Rough figures, taken from calculations and perturbed at random.

The short answer is that the approximate HSE06 charge-state transition level (+/0) referenced to the VBM for a N vacancy defect (v_{N}) in wurtzite AlN (P63mc, no. 186) is 4.47 eV.
System: a Ga vacancy defect paired with Be at the Ga position (v_{Ga}–Be_{Ga}) in CuAu-I ordered GaInAs2 (P-4m2, no. 115, an ordered alloy) (remark: Be_Ga–v_Ga(0) can rearrange into a lower defect; the host may rearrange around Be_Ga–v_Ga(0); Be_Ga–v_Ga can rearrange into a lower defect; v_Ga can rearrange into a lower defect); functional: approximate HSE06; binding energy Eb for neutral defects (energy cost of separating the pair): about 0.34 eV.
The approximate HSE06 result for the binding energy Eb for neutral defects (energy cost of separating the pair) of Nb on Zr's site next to Si on Zr's site in monoclinic ZrO2 (P21/c) is -0.53 eV.
Approximate r²SCAN conduction-band offset (InAs minus GaSb) for the interface of InAs on GaSb(001): about -0.83 eV.
Our approximate HSE06 + SOC estimate of the valence-band offset (first layer minus the second layer) for Si0.125Ge0.875/Si0.875Ge0.125 on Si(001) is about 0.58 eV.
Our approximate r²SCAN estimate of the charge-state transition level (3+/2+) referenced to the VBM for Nb on Hf's site next to interstitial N in monoclinic HfO2 (P21/c) (remark: Nb_Hf–N_i can rearrange into a lower defect) is about 1.13 eV.
